Estimates, from a fitted model

ML-estimated lattice constant c [Å]:
hexagonal Ga3Pt2Zr3 (#193) 5.15
tetragonal CeSc0.675Mg0.225Yb (#139) 10.37
hexagonal Pb2PdSr3I9 (#194) 13.40
rhombohedral CoCl1.84Br0.16 (#166) 18.87
P4/nmm NbSiSb0.8Ga0.2 9.98
tetragonal Sr2ErPW2O12 (#88) 12.70
hexagonal Co2YSiAs2 (#191) 6.00
trigonal Bi2CeNa3 (#164) 8.58
tetragonal CuNdAsO (#129) 8.76
tetragonal Fe2ZnO3 (#92) 6.11
hexagonal ZrB0.15Mo0.85Fe (#194) 7.68
hexagonal MgFe6Sn6 (#191) 7.96
I41/amd PCl4 11.62
rhombohedral WHfK2O6 (#146) 9.04
hexagonal GaTbSi (#191) 7.76
tetragonal CaCeAsO (#129) 13.16
rhombohedral FeAlB2O6 (#148) 13.03
hexagonal CdNa2Ge (#194) 10.62
hexagonal TlTiBr3 (#194) 8.27
P63/mmc CaAuN 8.63
P-3m1 Ba6GeIr2O12Br2 10.50
P-3m1 K2PdN2 7.09
I-42m Tl2MnSiTe4 7.65
hexagonal CrNb4Se8 (#194) 12.95